Estimates for ideal, clean interfaces

We ran surrogate r2SCAN+rVV10 on P63/mmc Mo2GaC(0001) on Pnma NiSi(001) and found that its interface separation energy is 4.26 J/m2.